Rough figures, taken from calculations and perturbed at random

approximate HSE06 run on C (Fd-3m), S_C-Sn_C complex (remark: S_C–Sn_C(0) has rearranged away from the named sites; the host may rearrange around S_C–Sn_C(0); S_C–Sn_C(0) may not be converged) finished: thermodynamic charge transition level (+1/0) from the valence band = 3.3 eV
approximate HSE06 run on monoclinic ZrO2 (P21/c), Ge on Zr's site next to Y on Zr's site finished: binding energy (positive if they attract) (Ge_Zr(-2) + Y_Zr(-1) → Ge_Zr–Y_Zr(-3)) = -0.29 eV
approximate HSE06 run on α-quartz SiO2 (P3221), single S atom replacing O in the first coordination shell of one Al atom in place of a host Si atom finished: ε(+1/0) referenced to the valence band edge = 1.48 eV
approximate HSE06 run on rhombohedral LaAlO3 (R-3c), F on O's site next to Hf on Al's site finished: binding energy (Fermi level at the valence band's top) = -0.53 eV
approximate HSE06 run on o-HfO2 (Pca21), N on O's site next to a vacancy of O (remark: a level of N_O–v_O may be missing) finished: binding energy for E_F pinned at mid-gap = 0.55 eV
approximate HSE06 run on wurtzite AlN, vacant N site immediately neighbouring Ca on the Al sublattice finished: complex binding energy with E_F at the valence band's top = 1.63 eV
approximate HSE06 run on 4H-SiC (P63mc), vacant C site immediately neighbouring the H interstitial finished: pair binding energy (v_C(0) + H_i(+1) → v_C–H_i(+1)) = 2.62 eV
approximate HSE06 run on wurtzite GaN (P63mc), nearest-neighbour pair of B on the Ga sublattice and the In_Ga substitutional defect finished: binding energy (Fermi level at the conduction band's bottom) = 0.47 eV
approximate HSE06 run on cubic ZnTe, H interstitial beside the Te vacancy (remark: v_Te–H_i can rearrange into a lower defect; v_Te can rearrange into a lower defect) finished: binding energy with the Fermi level at the valence band's top = -0.04 eV
approximate HSE06 run on Hf0.5Zr0.5O2 in hafnia's polar orthorhombic form, with Hf and Zr in alternate (001) planes, C atom occupying an O site (remark: the host may rearrange around C_O(+6); C_O(+6) may not be converged; the host may rearrange around C_O(+4)) finished: +6/+4 thermodynamic level (from VBM) = 1.84 eV
approximate HSE06 run on α-Al2O3, Ga_Al-Si_Al complex finished: binding energy (positive if they attract) (Ga_Al(0) + Si_Al(+1) → Ga_Al–Si_Al(+1)) = 0.17 eV
approximate HSE06 run on zinc-blende CdTe, nearest-neighbor pair of a missing Te atom and Ag substituting for Cd finished: neutral-state association energy = 1.41 eV
approximate HSE06 run on zinc-blende GaAs, nearest-neighbour configuration of C occupying one As site and In on the Ga sublattice finished: E_B (neutral) = -0.17 eV
approximate r2SCAN run on Ir (Fm-3m), migration of interstitial fluorine, fcc finished: migration energy (in all three dimensions) = 1.53 eV
approximate r2SCAN run on TiO2 (P42/mnm), vacancy-mediated scandium diffusion, rutile, on Ti's site, paired with a vacancy of Ti, charge -5 (remark: The guest and the vacancy have formal charges of one sign, so they may repel, and be kept together only by the definition) finished: migration barrier (in all three dimensions) = 2.4 eV
approximate HSE06 run on α-SnO, first-neighbour pair formed by interstitial H and substitutional F on the O site finished: binding energy of the pair in charge state 0 = 0.35 eV